compound; symmetry; case; theory; remark; result
MoVZn2RbO8; P2_1/c, no. 14; -; ML-HSE06, on the structure from r²SCAN+U; -; electronic dielectric constant 2.9
pure-silica zeolite A (silicon dioxide); -; Al_Si; an ML model of the study of a defect (r²SCAN, against HSE06's band edges); further charges may be stable; formation energy of the defect with the Fermi level at mid-gap, under growth conditions that favour it 0.5 eV
Ti2Ta2NbC5; C2/m; -; ML-DFT (r2SCAN); -; modulus of rigidity 225 GPa
monolayer zirconium disulfide contacted by rhodium ditelluride; -; -; ML-r²SCAN+rVV10; -; rigid work of separation 0.3 J/m2
Fe2WO6; Pnnm; -; ML-DFT (r2SCAN); without LO-TO splitting; maximum zone-center phonon frequency (no LO-TO splitting) 856 cm^-1
β-Al0.5In0.25Ga1.25O3/β-Al1.25In0.25Ga0.5O3 heterostructure on a (001) β-Ga2O3 substrate; -; -; an ML model of a dielectric-dependent hybrid with spin–orbit coupling; this method failed a lab check; ΔEc (β-Al1.25In0.25Ga0.5O3 relative to β-Al0.5In0.25Ga1.25O3) 0.5 eV
Gd10S19; P4_2/n, no. 86; -; ML-DFT (r2SCAN); -; effective mass of holes 1.5 m₀
amorphous Si15As5Te60S20 (at.%); -; -; ML-DFT (r2SCAN); a learned potential made the glass; εs 19
platinum(111) in contact with lanthanum indate (100); -; -; ML-r²SCAN+rVV10; this method failed a lab check; work of separation W_sep 1.7 J/m2
AlN/In0.1875Al0.125Ga0.6875N on AlN(10−10); -; -; ML-HSE06 with spin–orbit coupling; this method failed a lab check; ΔEv (AlN relative to In0.1875Al0.125Ga0.6875N) -1.0 eV
niobium diselenide (0001) [P6_3/mmc] deposited on iron diphosphide (010) [Pnnm]; -; -; ML-r²SCAN+rVV10 with HSE06 band edges; this method failed a lab check; n-SBH 0.3 eV
P4/mmm NbRu(111) on R-3m Bi2Se3(0001); -; -; ML-r²SCAN+rVV10 with HSE06 band edges; this method failed a lab check; n-SBH -0.5 eV
film of a-Al0.5B0.5O0.6N0.6 on gallium nitride; -; -; ML-r²SCAN with hybrid band edges; "a learned potential made the glass; this method failed a lab check"; electron injection barrier 2.9 eV
Ta5TiCr8As8W4; I4/mmm, no. 139; -; ML-DFT (r2SCAN); -; plasma energy 2.6 eV
Y2C on InAs(110); -; -; ML-r²SCAN with HSE06 band edges; this method failed a lab check; n-SBH -0.6 eV
Sn2Au(311) surface; Fddd, no. 70; -; an ML model of the study of adsorption in HSE06+D4 (starting from r²SCAN's structures); -; Cl* adsorption energy ΔE_ads (hybrid DFT, HSE06+D4) -0.8 eV
TiPt2Se3(010) surface; C2/m, no. 12; -; ML-r²SCAN+rVV10; -; surface energy 0.5 J/m2
lanthanum dititanate; Fd-3m, no. 227; V_O migration, ion charge: -2, path: the easiest; ML-r²SCAN on a learned potential's paths; -; activation barrier for hopping 0.4 eV
amorphous Hf41C32Al27 oxide; -; -; ML-r²SCAN with HSE06's shift; "a learned potential made the glass; this method failed a lab check"; predicted Tauc-plot optical bandgap 5.7 eV
platinum manganese (001) [P4/mmm] deposited on terbium vanadate (100) [I4_1/amd]; -; -; ML-r²SCAN+rVV10 with HSE06 band edges; "this method failed a lab check; 4f levels left out"; n-SBH 0.5 eV
CuKCl2; R-3m, no. 166; -; ML-r²SCAN+rVV10; -; predicted band gap Eg 3.4 eV
strontium magnesium tantalate; P-3m1, no. 164; -; ML-DFT (r2SCAN); -; K0 156 GPa
ZnInGeN3; P21; -; ML-DFT (r2SCAN); -; static dielectric constant ε0 11
Y-114; Cmc2_1, no. 36; -; ML-r²SCAN+U; -; effective mass of holes 7 m₀
a-ZrO2 with an AlSi overlayer, interfacial oxygen 4.5 nm⁻²; -; -; ML-DFT (r2SCAN); "a learned potential made the glass; this method failed a lab check"; effective workfunction Φ_eff 3.6 eV
V4MnNiO12; P-1, no. 2; -; ML-r²SCAN+U; -; K0 72 GPa
Ni9Zr2La(11-20) surface; R-3m, no. 166; -; ML-RPBE; -; carbon adsorption energy calculated with the RPBE functional 1.6 eV
amorphous In64Te14Se22; -; -; ML-DFT (r2SCAN); a learned potential made the glass; εs 30
amorphous Si13Te58Se29 (at.%); -; -; ML-r²SCAN+rVV10; a learned potential made the glass; formation energy E_f 0.0 eV per atom
amorphous HfO2–La2O3 (96.9 mol% HfO2, 3.1 mol% La2O3); -; -; ML-r²SCAN with HSE06's shift; "a learned potential made the glass; this method failed a lab check"; predicted Tauc-plot optical bandgap 5.5 eV
amorphous Hf58As39Sb3 (at.%); -; -; ML-r²SCAN+rVV10; a learned potential made the glass; formation energy E_f -0.8 eV per atom
Au5La9; R32, no. 155; -; ML-hybrid DFT (HSE06); -; predicted band gap Eg 0.0 eV